# ML estimates for real and hypothetical materials (not simulated directly)

Within ML-r²SCAN, a-SiO₂/(Sc,Eu)Ox/a-HfO₂ (Sc:Eu = 75:25 in the interlayer) (remark: a learned potential made the glass; this method failed a lab check; the HfO2 is largely crystalline) is found to have a threshold voltage shift ΔVth of -0.186 V.

Within ML-r²SCAN, amorphous SiO2/HfO2 with an oxide layer of 75% Yb and 25% Lu (remark: a learned potential made the glass; this method failed a lab check; the HfO2 is largely crystalline) is found to have a threshold voltage shift ΔVth of -0.262 V.